Surrogate-model predictions for real and hypothetical materials (not simulated directly):

We ran ML-r2SCAN on AgIr₁₀PdW₄ [Amm2] and found that its bulk modulus is 319 GPa. We ran ML-r2SCAN on the neutral V_N defect in Co₃ZnN [Pm-3m] (N-rich) and found that its defect formation energy is 1.1 eV. We ran ML-HSE06 on TlTaO₄ [Pnc2] and found that its electronic permittivity is 5.1. When amorphous Sn₂₃Ga₉Te₆₈ is calculated with ML-r2SCAN+rVV10 (remark: a learned potential made the glass), the formation energy is -0.1 eV/atom.